The (201) surface of MnFeF5 (space group Pnma) was studied in ML-r2SCAN+U, where its ionization potential equals 6.88 eV.
Within ML-DFT-r2SCAN, Ni$_{14}$W$_{86}$ glass (remark: a learned potential made the glass) is found to have a density of 16.65 g/cm³.